Surrogate-model predictions

With estimated HSE, we obtain for the Ca-Li pair (Ca_{W}–Li_{i}) in 2H-WSe2 a pair binding energy for neutral pair from neutral constituents (positive if bound) of 1.77 eV.
Calculations on the Ge-vacancy pair (Ge_{Ga}–V_{Zn}) in InGaZnO4 (P2/m, #10) (ordered arrangement of the alloy atoms) with ML-estimated HSE yield a pair binding energy for Fermi energy at mid-gap (positive if bound) of 0.87 eV.
With surrogate HSE, we obtain for a substitutional Si impurity at the Zn site complexed with the vanadium interstitial in ZnO a pair binding energy for neutral pair from neutral constituents (positive if bound) of -0.36 eV.
Calculations on the F-Li pair (F_{O}–Li_{Ti}) in anatase TiO2 (I41/amd, #141) with surrogate HSE yield a pair binding energy for F_{O}^{+} + Li_{Ti}^{0} -> (F_{O}-Li_{Ti})^{+} (positive if bound) of 0.5 eV.
Calculations on the As-W pair (As_{N}–W_{Ga}) in GaN with estimated HSE yield a pair binding energy for neutral pair from neutral constituents (positive if bound) of 0.62 eV.
With ML-predicted HSE, we obtain for the B-B pair (B_{Ga}–B_{Ga}) in CuAu-I ordered InGaAs2 (P-4m2, #115) (ordered arrangement of the alloy atoms) a pair binding energy for B_{Ga}^{0} + B_{Ga}^{0} -> (B_{Ga}-B_{Ga})^{0} (positive if bound) of -0.16 eV.
Calculations on the As-Co pair (As_{O}–Co_{i}) in cubic CeO2 with ML-predicted HSE yield a pair binding energy for As_{O}^{3+} + Co_{i}^{2+} -> (As_{O}-Co_{i})^{5+} (positive if bound) of -0.28 eV.
With ML-estimated HSE, we obtain for Nb on Si's site next to interstitial H in beta-Si3N4 (P63/m) a pair binding energy for neutral pair from neutral constituents (positive if bound) of 2.56 eV.
Calculations on Be on Si's site next to vanadium (V, which isn't a vacancy) on C's site in 4H-SiC (P63mc) with ML-HSE yield a pair binding energy for Be_{Si}^{0} + vanadium_{C}^{+} -> (Be_{Si}-vanadium_{C})^{+} (positive if bound) of 2.98 eV.
Calculations on the Sr-Be pair (Sr_{B}–Be_{i}) in c-BAs with ML-HSE yield a pair binding energy for neutral pair from neutral constituents (positive if bound) of 0.54 eV.
With ML-estimated HSE, we obtain for the Be-Mg pair (Be_{Hf}–Mg_{Hf}) in HfZrO4 (Pc, #7) (ordered arrangement of the alloy atoms) a pair binding energy for Fermi energy at mid-gap (positive if bound) of -0.34 eV.
Calculations on the N-N pair (N_{O}–N_{i}) in monoclinic Ga2O3 with surrogate HSE yield a pair binding energy for N_{O}^{0} + N_{i}^{0} -> (N_{O}-N_{i})^{0} (positive if bound) of 1.61 eV.
With estimated HSE, we obtain for O on As's site next to Y on Ga's site in zinc-blende GaAs (F-43m) a pair binding energy for O_{As}^{-} + Y_{Ga}^{0} -> (O_{As}-Y_{Ga})^{-} (positive if bound) of 1.14 eV.
With surrogate HSE, we obtain for the N-F pair (N_{B}–F_{i}) in h-BN (P63/mmc, #194) a pair binding energy for neutral pair from neutral constituents (positive if bound) of 3.95 eV.
Calculations on the Sr-N pair (Sr_{Zr}–N_{i}) in monoclinic ZrO2 (P21/c, #14) with ML-HSE yield a pair binding energy for Sr_{Zr}^{2-} + N_{i}^{2-} -> (Sr_{Zr}-N_{i})^{4-} (positive if bound) of -0.48 eV.
Calculations on the Ag-F pair (Ag_{Zn}–F_{i}) in zincblende ZnS (F-43m, #216) with ML-predicted HSE yield a pair binding energy for Ag_{Zn}^{0} + F_{i}^{+} -> (Ag_{Zn}-F_{i})^{+} (positive if bound) of 0.27 eV.